NbIn2Li3Se6 [Pm, no. 6] | ML-HSE06 | estimated energy gap 0.6 eV
LaMg4Sc7S16 [P-3m1] | ML-HSE06+D3 | estimated energy gap 2.7 eV
BaNd2CuO5 [P4/mbm] | ML-HSE06 (remark: 4f levels left out) | estimated energy gap 3.7 eV
Sc4NiZn3Li8F28 [P212121, no. 19] | ML-HSE06 | estimated energy gap 6.7 eV
CuAgSb2Te2S2 [Pm, no. 6] | ML-HSE06 | estimated energy gap 0.7 eV
Pb4Ge2SbAsO13 [C2, no. 5] | ML-HSE06 | estimated energy gap 2.6 eV
BiAgFe3K3Se4F8 [Cmcm, no. 63] | ML-HSE06 | estimated energy gap 1.3 eV
PaSbO4 [Pna21] | ML-HSE06 | estimated energy gap 3.9 eV
Ca2AsO3N [Pnma, no. 62] | ML-DD-RSH-CAM with spin-orbit coupling | estimated energy gap 6.0 eV
Cr2NiSi2O8 [P21/c, no. 14] | ML-HSE06 | estimated energy gap 4.5 eV
OsBaRb2O6 [R-3, no. 148] | ML-HSE06 | estimated energy gap 2.3 eV
InSr4SbO8 [Cmmm, no. 65] | ML-GW (G₀W₀@HSE06) | estimated energy gap 5.3 eV
ScGaAs2 [Pna21] | ML-HSE06 | estimated energy gap 1.7 eV
Rb7AsS2 [Immm, no. 71] | ML-HSE06+D3 | estimated energy gap 0.9 eV
AlZn2AgS4 [Cm, no. 8] | ML-HSE06 | estimated energy gap 2.5 eV
SrY2O4 (strontium yttrium oxide) [P63/mmc, no. 194] | ML-HSE06 | estimated energy gap 4.9 eV